Estimates, from a fitted model

Table. ML-estimated band-gap energy [electron volts].
Si$_{0.8}$Ge$_{0.2}$H$_4$ = 7.82
Na2Fe2B2O7 = 2.23
LaMgPO = 2.11
Na$_2$IrBr$_6$ = 1.53
SnSe$_{0.98}$I$_{0.02}$ = 0.91
Na$_2$Cd(SnSe$_3$)$_2$ = 2.12
Te$_{0.75}$Se$_{0.25}$ (P3$_1$21) = 0.62
Sr$_9$Li$_7$B$_6$IN$_{14}$ = 3.30